# Approximate values from a learned model for possibly hypothetical materials (not first-principles results)

With ML-r2SCAN, we obtain for NiCo2Ge3 in Pnma a states at Fermi level of 0.306 per eV per atom. With ML-r2SCAN, we obtain for Ag2CuMg8 in C2/m a states at Fermi level of 0.307 per eV per atom. Calculations on ZrSbBi2 in P2/m with ML-r2SCAN+rVV10 yield a states at Fermi level of 0.443 per eV per atom. With ML-r2SCAN, we obtain for CdAc2N3 in C2/m a states at Fermi level of 0.462 per eV per atom. With ML-r2SCAN, we obtain for PtSc2Si in Amm2 a states at Fermi level of 0.436 per eV per atom. Calculations on LaCu3As4Pd3 in Cmc21 with ML-r2SCAN yield a states at Fermi level of 0.329 per eV per atom. Calculations on Mn2FeIr3Sb2 in P-4m2 with ML-r2SCAN yield a states at Fermi level of 0.349 per eV per atom. With ML-r2SCAN, we obtain for Sr2MgV2 in Immm a states at Fermi level of 0.67 per eV per atom. With ML-r2SCAN, we obtain for Co2Mn2SeSb2 in P-4m2 a states at Fermi level of 0.372 per eV per atom. Calculations on In5PdBa in P4/mmm with ML-r2SCAN yield a states at Fermi level of 0.381 per eV per atom. Calculations on NaAs4Ru15Rh15 in R-3 with ML-r2SCAN yield a states at Fermi level of 0.80 per eV per atom. Calculations on La4RhNSe2 in P2/m with ML-r2SCAN+rVV10 yield a states at Fermi level of 0.64 per eV per atom.